Estimates, from a fitted model

# ML-estimated thermal conductivity λ [W m⁻¹ K⁻¹]
Sr0.9Ba0.1Cu2As2: 13
europium strontium selenide Eu$_{0.95}$Sr$_{0.05}$Se$_{3}$: 1.3
P$_{4}$O$_{5}$Cl$_{2}$ (P2$_{1}$/c): 2.6
In3ErCu4O10: 3.0
CuZnSe2O8: 2.6
CsHI$_{2}$: 0.66
Rb3LiWO5: 0.8
NaBr$_{0.9}$Cl$_{0.1}$: 1.9
SiAs$_{0.282}$N$_{0.658}$: 25
Ni2As: 14
intermetallic Sn$_{3}$Ru: 6.8
Te2Pb3O7: 1.1
Li$_{5}$SiSb$_{3}$: 2.9
Sn$_{0.2}$Ge$_{0.8}$S$_{2}$: 2.5
BiSeCl$_{3}$F$_{6}$: 0.68
Ni$_{3}$ZnBrO$_{6}$F: 2.9